We used a machine-learned model to estimate what the named method would give for every value below; these are not calculations or measurements. Some random noise has been added.

Estimated r2SCAN puts the best-site segregation energy (interface minus semiconductor interior) for interstitial cobalt where Ti5Ge3 meets Ge (001) (remark: an idealized interface) at -2.5 eV.
With exchange and correlation described by estimated r2SCAN, the segregation energy per atom (most stable interface position minus a position inside the semiconductor) for the Rh/Ge (110) interface with a single zirconium interstitial (remark: an idealized interface) is about -2.76 eV.
Result for an interstitial iron atom at the plane of contact between Zr0.9Y0.1O1.95 and Si (001) (remark: an idealized interface; a learned potential made the glass), estimated r2SCAN level, dopant segregation energy (best interface site relative to the semiconductor interior, negative if the interface is preferred): about 0.2 eV.
For an extra chlorine atom between lattice sites where YGa6 (relaxed from COD 1523759) meets Si (001) (remark: an idealized interface), estimated r2SCAN gives the minimum segregation energy (interface minus semiconductor interior, at the most favourable site) as -2.4 eV.
Estimated r2SCAN puts the energy of segregation (dopant at the optimal interface site minus dopant in the semiconductor) for an interstitial aluminum atom sitting between the AuGa film and the Ge (110) surface (remark: an idealized interface) at -2.3 eV.
If you need the segregation energy (best interface site versus semiconductor bulk, negative values favour pile-up) for substitutional magnesium placed at the YB2-on-Si (001) interface (remark: an idealized interface), estimated r2SCAN gives about -2.46 eV.
